Estimated by a model fitted to DFT

α-Al2O3, complex of C at an interstitial site and the La_Al substitutional defect at nearest-neighbour separation; ML-predicted HSE06 (remark: shallow levels aren't counted); +2/+1 level relative to the VBM 2.6 eV
c-Si, Cl on the Si site beside a B atom occupying a Si site; ML-estimated HSE06 (remark: shallow levels aren't counted); E(+1/0) − E_VBM 0.9 eV